Machine-learning estimates, not calculations

ZnTe [F-43m], tantalum migration by the vacancy mechanism, zinc-blende, on Zn's site, paired with a vacancy of Zn, charge -1; ML-estimated r2SCAN; migration barrier 1.56 eV
zircon (ZrSiO4), Lu on Zr's site next to Y on Zr's site; surrogate HSE06 (remark: shallow levels aren't counted); ε(0/-1) above the valence band maximum 0.51 eV
hexagonal La2O3 [P-3m1], C_i-Cu_i complex; ML-estimated HSE06; energy gain upon C_i(-2) + Cu_i(+1) → C_i–Cu_i(-1) 1.05 eV
cubic BAs [F-43m], Be_B-Cd_B pair; ML-predicted HSE06 (remark: shallow levels aren't counted); location of ε(-1/-2) above the valence band edge 1.03 eV